# Output of a DFT surrogate for known or invented materials (not calculations)

ML-r2SCAN with HSE06 band edges run on Lu2O5Zr in No. 63, Zr interstitial (remark: further charges may be stable) finished: transition level above valence band (0/-1) = 5.3 eV
ML-r2SCAN+rVV10 with HSE06 band edges run on ordered MgSn0.5Si0.5As2 in No. 82, Sn-site Ga (remark: further charges may be stable) finished: transition level above valence band (0/-1) = 0.1 eV
ML-DD-RSH-CAM run on CaMo2S4W in No. 2, vacancy on the Ca sublattice (remark: further charges may be stable) finished: transition level above valence band (0/-1) = 0.2 eV
ML-HSE06 hybrid DFT run on HgK4Sb2 in No. 166, Sb-site C (remark: further charges may be stable) finished: transition level above valence band (0/-1) = 1.5 eV
ML-HSE06 hybrid DFT run on AlBeLa3S7 in No. 173, La-site Pt (remark: further charges may be stable) finished: transition level above valence band (0/-1) = 0.8 eV
ML-HSE06 hybrid DFT run on AlO3Sc in No. 62, O-site N (remark: further charges may be stable) finished: transition level above valence band (0/-1) = 2.2 eV
ML-r2SCAN with HSE06 band edges run on CuO2Y in No. 194, interstitial H atom (remark: further charges may be stable) finished: transition level above valence band (0/-1) = 2.1 eV
ML-DD-RSH-CAM run on Ba2F2O9Ti4 in No. 12, O-site S (remark: further charges may be stable) finished: transition level above valence band (0/-1) = 4.7 eV
ML-HSE06 hybrid DFT run on CN2Sr in No. 166, N-site Si (remark: further charges may be stable) finished: transition level above valence band (0/-1) = 2.6 eV
ML-HSE06 hybrid DFT run on AlCdNO in No. 26, Al-site Cr (remark: further charges may be stable) finished: transition level above valence band (0/-1) = 2.4 eV
ML-HSE06 hybrid DFT run on F3In in No. 167, In-site vanadium (remark: further charges may be stable) finished: transition level above valence band (0/-1) = 6.0 eV
ML-r2SCAN+rVV10 with HSE06 band edges run on BiCuS2 in No. 62, vacancy on the Cu sublattice (remark: further charges may be stable) finished: transition level above valence band (0/-1) = 0.0 eV
ML-r2SCAN with HSE06 band edges run on FeLaO4Sr in No. 29, La-site Mg (remark: further charges may be stable) finished: transition level above valence band (0/-1) = 0.7 eV
ML-DD-RSH-CAM run on LaTeF in P4/nmm, Te vacancy (remark: further charges may be stable) finished: transition level above valence band (0/-1) = 2.0 eV
ML-HSE06 hybrid DFT run on ordered Mg0.5Cd0.5SiP2 in No. 82, P-site C (remark: further charges may be stable) finished: transition level above valence band (0/-1) = 0.3 eV
ML-r2SCAN with HSE06 band edges run on Ba2LaO6Sb in No. 148, Sb-site Mn (remark: further charges may be stable) finished: transition level above valence band (0/-1) = 1.2 eV
ML-r2SCAN+rVV10 with HSE06 band edges run on MoOSe in No. 186, vacancy on the O sublattice (remark: further charges may be stable) finished: transition level above valence band (0/-1) = 1.0 eV
ML-r2SCAN with HSE06 band edges run on NbO6SbSr in No. 163, vacancy on the Nb sublattice (remark: further charges may be stable) finished: transition level above valence band (0/-1) = 2.4 eV
ML-r2SCAN with HSE06 band edges run on BaO4Tm2 in No. 62, Ba antisite on the Tm site (remark: further charges may be stable; 4f levels left out) finished: transition level above valence band (0/-1) = 1.0 eV
ML-r2SCAN+rVV10 with HSE06 band edges run on Ag2ZrTeS2 in Imm2, Nb on Zr's site (remark: further charges may be stable) finished: transition level above valence band (0/-1) = 1.1 eV
ML-HSE06 hybrid DFT run on Al2O3 in No. 12, Al-site vanadium (remark: further charges may be stable) finished: transition level above valence band (0/-1) = 4.6 eV
ML-HSE06 hybrid DFT run on Ag2BeSe4Si in No. 121, vacancy on the Se sublattice (remark: further charges may be stable) finished: transition level above valence band (0/-1) = 1.3 eV
ML-HSE06 hybrid DFT run on ordered AgIn0.5Ga0.5Te2 in No. 82, In-site Sn (remark: further charges may be stable) finished: transition level above valence band (0/-1) = 1.1 eV
ML-r2SCAN with HSE06 band edges run on AgPS in No. 62, S-site N (remark: further charges may be stable) finished: transition level above valence band (0/-1) = 0.1 eV